Machine-learning estimates:

We ran ML-r2SCAN with HSE06's shift on melt-quenched amorphous Si0.47Ge0.32Mg0.21O1.79 (remark: a learned potential made the glass; this method failed a lab check) and found that its refractive index (633 nm) is 1.584. We ran ML-r2SCAN with HSE06's shift on amorphous Te74Ti18Al8 oxide (remark: a learned potential made the glass; this method failed a lab check) and found that its refractive index (633 nm) is 2.160. When melt-quenched amorphous Al0.47Ta0.35Ti0.18O1.94 is calculated with ML-r2SCAN with HSE06's shift (remark: a learned potential made the glass; this method failed a lab check), the refractive index (633 nm) is 1.976. When amorphous Ti53Si47 oxynitride with 37% N is calculated with ML-r2SCAN with HSE06's shift (remark: a learned potential made the glass; this method failed a lab check), the refractive index (633 nm) is 2.217. When amorphous Si53Nb25K22 oxide is calculated with ML-r2SCAN with HSE06's shift (remark: a learned potential made the glass; this method failed a lab check), the refractive index (633 nm) is 1.638. We ran ML-r2SCAN with HSE06's shift on amorphous Si70C15H5N10 at 2.260 g/cm³ (remark: a learned potential made the glass; this method failed a lab check) and found that its refractive index (633 nm) is 3.52. When melt-quenched amorphous Ta0.57Pb0.16Al0.14La0.13O1.99 is calculated with ML-r2SCAN with HSE06's shift (remark: a learned potential made the glass; this method failed a lab check), the refractive index (633 nm) is 2.072. We ran ML-r2SCAN with HSE06's shift on melt-quenched amorphous Sr0.37Al0.3Hf0.2Sn0.13O1.48 (remark: a learned potential made the glass; this method failed a lab check) and found that its refractive index (633 nm) is 1.822. When melt-quenched amorphous Si0.61P0.21Sr0.09Al0.09O1.97 is calculated with ML-r2SCAN with HSE06's shift (remark: a learned potential made the glass; this method failed a lab check), the refractive index (633 nm) is 1.501. We ran ML-r2SCAN with HSE06's shift on amorphous 89.5SiO2–6.1P2O5–4.4Y2O3 (mol%) (remark: a learned potential made the glass; this method failed a lab check) and found that its refractive index (633 nm) is 1.505. We ran ML-r2SCAN with HSE06's shift on melt-quenched amorphous B21H35Mg14Si30 (ρ = 2.686 g/cm³) (remark: a learned potential made the glass; this method failed a lab check) and found that its refractive index (633 nm) is 3.28. We ran ML-r2SCAN with HSE06's shift on melt-quenched amorphous B49Nb51 (ρ = 2.359 g/cm³) (remark: a learned potential made the glass; this method failed a lab check) and found that its refractive index (633 nm) is 2.75. When melt-quenched amorphous Ta0.69Sc0.2Bi0.11O2.19 is calculated with ML-r2SCAN with HSE06's shift (remark: a learned potential made the glass; this method failed a lab check), the refractive index (633 nm) is 2.141. When amorphous Ge62Ni23P15 oxide is calculated with ML-r2SCAN with HSE06's shift (remark: a learned potential made the glass; this method failed a lab check), the refractive index (633 nm) is 1.682. We ran ML-r2SCAN with HSE06's shift on amorphous B46Si43Co11 oxide (remark: a learned potential made the glass; this method failed a lab check) and found that its refractive index (633 nm) is 1.507. When melt-quenched amorphous SiAlBOxNy (Si:Al:B = 64:27:9, O:N = 51:49) is calculated with ML-r2SCAN with HSE06's shift (remark: a learned potential made the glass; this method failed a lab check), the refractive index (633 nm) is 1.788.